These calculated values have been blurred a little, so none is exact.

Using approximate HSE06, we find that the migration barrier (within the (0 0 1) plane) for migration of the S_O–V_O pair in wurtzite zinc(II) oxide (neutral charge state) (remark: In r2SCAN, at the highest saddle, a mostly filled level lies 0.18 eV above the host's conduction edge, so with that method's gap the defect may not hold this charge there) is 3.0 eV.
Estimated migration barrier (in all three dimensions) for Cr_i migration in zinc-blende ZnTe (neutral charge state, unpaired electrons: 4) (remark: The search reached its limit of time before it had tried every likely hop, so a lower path is likelier than usual; In r2SCAN, at the highest saddle, a mostly filled level lies 0.15 eV above the host's conduction edge, so with that method's gap the defect may not hold this charge there; The lowest form's or the saddle's largest moves, in the smaller cell and then in HSE06, add up to over 0.8 Å, so HSE06's value is less sure) (approximate r2SCAN): about 0.71 eV.
Our approximate r2SCAN estimate of the migration barrier (in all three dimensions) for Cu_i migration in tetragonal strontium titanium oxide (1+ charge state) is 1.32 eV.
Turning to F_i migration in bixbyite indium sesquioxide (1- charge state), the approximate HSE06 migration barrier (in all three dimensions) amounts to 1.43 eV.
Based on approximate r2SCAN, the migration barrier (in all three dimensions) for S_i migration in tetragonal strontium titanium oxide (2+ charge state) is estimated at 1.8 eV.
Note that the approximate r2SCAN migration barrier (in all three dimensions) for migration of the As_Si–V_Si pair in diamond-cubic silicon (neutral charge state, unpaired electrons: 1) is 0.65 eV.
Entry for Cu migration by the interstitial mechanism in Al2O3 (C2/m, θ-phase, charge +1): approximate HSE06 migration barrier (along [0 1 0]) = about 0.09 eV.
